Machine-learning estimates, not calculations

With ML-estimated r2SCAN+rVV10, we obtain for a cubic HoTl(111)/trigonal Ti3O(0001) junction an ideal work of separation of 3.07 J/m². Calculations on a hexagonal Mg(0001)/hexagonal LaGa2(10-11) junction with ML-estimated r2SCAN+rVV10 yield an ideal work of separation of 1.47 J/m². With ML-estimated r2SCAN+rVV10, we obtain for a cubic CeO2(111)/orthorhombic Sr3P4(010) junction an ideal work of separation of 0.84 J/m². With ML-estimated r2SCAN+rVV10, we obtain for R-3m NaYS2(10-14) on P4/nmm LiOH(001) an ideal work of separation of 0.52 J/m².